formula  space group  theory  remark  predicted minimum direct band gap [eV]
BaAgAs  P6₃/mmc  ML-HSE06 hybrid DFT  -  0.60
Pb₆V₂O₉  P3̄1c  ML-HSE06 hybrid DFT  -  1.93
BeMn₃I₆  P2₁/m  ML-r²SCAN+rVV10  -  2.42
LaZnInSe₃  Cmcm  ML-HSE06 hybrid DFT  -  2.21
Sc₂SeTe₂  R3̄m  ML-HSE06+D3  -  1.74
Ba2LaSbO6  Cmm2  ML-HSE06 hybrid DFT  -  5.58
NiGaO3  Cmc21  ML-HSE06 hybrid DFT  -  1.90
BaGeP₂  I4̄2d  ML-r2SCAN meta-GGA  -  1.01
Cs₂HgH₄  Fddd  ML-r2SCAN meta-GGA  -  3.36
KTiON  Pca2₁  ML-r2SCAN meta-GGA  -  3.13
BaCa4S5  Immm  ML-HSE06 hybrid DFT  -  3.38
Be₅(SH)S₄Cl  Pmn2₁  ML-HSE06 hybrid DFT  -  4.67
(NF₄)(BF₄) (tetrafluoroammonium tetrafluoroborate)  P4̄3m  ML-HSE06 hybrid DFT  -  7.23
RbVO2(BrO3)2  P-1  ML-HSE06 hybrid DFT  -  3.66
Li2BiTeO6  P1  ML-r²SCAN+U  -  1.02
KTl₃(SeO₄)₂(OH)₆  R3̄m  ML-r²SCAN+U  -  3.19
FrNd(SO₄)₂  P1̄  ML-HSE06 hybrid DFT  4f levels left out  7.43
Li₂Mg₈Zr₂Sb₂H₂₆Os₇  R3c  ML-HSE06 hybrid DFT  -  2.53
H3AsO3  R3  ML-HSE06 hybrid DFT  -  6.51
Dy₂Zr₂O₇ pyrochlore  -  ML-r2SCAN meta-GGA  4f levels left out  3.68
In₃CrO₆  Ia3̄  ML-HSE06 hybrid DFT  -  2.87
NaYP₂S₆  P1̄  ML-HSE06 hybrid DFT  -  3.63
CaMgMnAs₂  P2₁3  ML-HSE06 hybrid DFT  -  1.99
SnAs₂O₄  P1  ML-HSE06 hybrid DFT  -  3.50
Ba₃(AsO₄)₂ (barium orthoarsenate)  R3̄m  ML-HSE06 hybrid DFT  -  6.39
MoS₃ (molybdenum trisulphide)  P1  ML-r²SCAN+rVV10  -  1.36
K₂NbO₃  Cmc2₁  ML-r2SCAN meta-GGA  -  1.11
CaPt₂O₃(O₂)  P1̄  ML-r²SCAN+rVV10  -  1.09
ordered Na₂Mg₀.₈₇₅Zn₀.₁₂₅Se₂  P2₁/c  ML-HSE06 hybrid DFT  -  3.10
Na2LiScBr4Cl2  P21/c  ML-HSE06 hybrid DFT  -  4.59
CoIrF₅  C2/c  ML-r2SCAN meta-GGA  -  1.21
RaCa(CS₃)₂  P2₁/m  ML-HSE06 hybrid DFT  -  3.41